Learned estimates of DFT results for real and hypothetical materials

We ran ML-PBEsol+U on Rb2Ba2FeSb3O12 [Cm] and found that its high-frequency dielectric constant is 4.80. When Cu<sub>3</sub>GeO<sub>5</sub> [P2/m, monoclinic] is calculated with ML-r²SCAN, the high-frequency dielectric constant is 5.60. We ran ML-HSE on Sn<sub>3</sub>W(VO<sub>4</sub>)<sub>6</sub> [R3, rhombohedral] and found that its high-frequency dielectric constant is 3.46. When Ag<sub>2</sub>MgIn<sub>2</sub>F<sub>14</sub> [C2/m, monoclinic] is calculated with ML-HSE, the high-frequency dielectric constant is 2.63. When LaYSc<sub>2</sub>Bi<sub>4</sub>O<sub>12</sub> [R3, rhombohedral] is calculated with ML-HSE, the high-frequency dielectric constant is 4.96. We ran ML-HSE on C12H8CuN10 [Pccn] and found that its high-frequency dielectric constant is 2.80. When Ti<sub>3</sub>SiAg<sub>6</sub>Sb<sub>2</sub>Te<sub>12</sub> [P-1, triclinic] is calculated with ML-HSE, the high-frequency dielectric constant is 14.1. We ran ML-HSE on SrIn2Se2Te2 [C2/m] and found that its high-frequency dielectric constant is 6.62. When Cs2 Mg1 Se2 Si1 Te2 [P-42_1m, tetragonal] is calculated with ML-r²SCAN, the r2SCAN-calculated ε<sub>inf</sub> is 4.59. When Mg3InSb3 [P21] is calculated with ML-r2SCAN and r2SCAN+rVV10, the high-frequency dielectric constant is 12.5. We ran ML-HSE on MgSnO3 [R-3] and found that its high-frequency dielectric constant is 3.46. We ran ML-r2SCAN+U and HSE06 on TlCoSbF6 [P3] and found that its high-frequency dielectric constant is 2.72. We ran ML-HSE on CdFe<sub>2</sub>Te<sub>4</sub> [I-42m, tetragonal] and found that its high-frequency dielectric constant is 9.5. When Cd<sub>4</sub>TeSe<sub>2</sub>S [I-42m, tetragonal] is calculated with ML-r2SCAN and r2SCAN+rVV10, the high-frequency dielectric constant is 6.61. When SrCuPdF<sub>6</sub> [P312, trigonal] is calculated with ML-HSE, the high-frequency dielectric constant is 2.33. We ran ML-r²SCAN on CsTa(BO3)2 [Cmcm] and found that its r2SCAN-calculated ε<sub>inf</sub> is 3.11. When KGeTaO5 [C2/c] is calculated with ML-r²SCAN, the high-frequency dielectric constant is 3.64. We ran ML-HSE on Al4Ga2As3P3 [P-1] and found that its high-frequency dielectric constant is 8.3. When GaSbO<sub>4</sub> [C2/m, monoclinic] is calculated with ML-r²SCAN, the high-frequency dielectric constant is 3.74. When La<sub>8</sub>Y<sub>12</sub>As<sub>10</sub>O<sub>45</sub> [P2<sub>1</sub>, monoclinic] is calculated with ML-r2SCANh, the high-frequency dielectric constant is 3.93. When Mg<sub>3</sub>B<sub>3</sub>RhO<sub>9</sub> [C2/c, monoclinic] is calculated with ML-r²SCAN, the r2SCAN-calculated ε<sub>inf</sub> is 3.57. We ran ML-r2SCAN+U and HSE06 on KFe6SO7F8 [P21/c] and found that its high-frequency dielectric constant is 3.12. We ran ML-r2SCAN and r2SCAN+rVV10 on NaZnAsS<sub>4</sub> [I-4, tetragonal] and found that its high-frequency dielectric constant is 4.61. We ran ML-r²SCAN on Y<sub>2</sub>SeS<sub>2</sub> [Immm, orthorhombic] and found that its high-frequency dielectric constant is 5.61. We ran ML-HSE on Nd<sub>3</sub>SbSe<sub>3</sub> [R3c, rhombohedral] and found that its high-frequency dielectric constant is 11.5. We ran ML-r²SCAN on Ca2Ta2O7 [P3m1] and found that its high-frequency dielectric constant is 4.30. We ran ML-r²SCAN on Na<sub>2</sub>ZnSnSe<sub>4</sub> [Cmcm, orthorhombic] and found that its r2SCAN-calculated ε<sub>inf</sub> is 5.56. When Ca<sub>2</sub>YMo<sub>2</sub>O<sub>8</sub>(AsO<sub>4</sub>) [I4<sub>1</sub>/a, tetragonal] is calculated with ML-r²SCAN, the high-frequency dielectric constant is 3.86. When BaBi(TeO<sub>3</sub>)<sub>2</sub>Br [Cmc2<sub>1</sub>, orthorhombic] is calculated with ML-HSE, the high-frequency dielectric constant is 4.14. We ran ML-HSE06, on the structure from r2SCAN on Mg<sub>2</sub>Mn<sub>3</sub>Zn<sub>4</sub>Co<sub>3</sub>O<sub>16</sub> [C2/c, monoclinic] and found that its high-frequency dielectric constant (HSE06) is 4.93. When VGa4As3O16 [P3121] is calculated with ML-HSE, the high-frequency dielectric constant is 2.91. We ran ML-r²SCAN on Ca<sub>2</sub>Tb<sub>2</sub>Hf<sub>2</sub>Si<sub>2</sub>O<sub>13</sub> [C2/m, monoclinic] and found that its r2SCAN-calculated ε<sub>inf</sub> is 3.56.